Surrogate-model predictions

crystal; case; method; E_bind (energy released on pairing) for neutral defects [eV]
4H-silicon carbide; B substituting for Si neighboring Sb substituting for C; estimated HSE; 4.73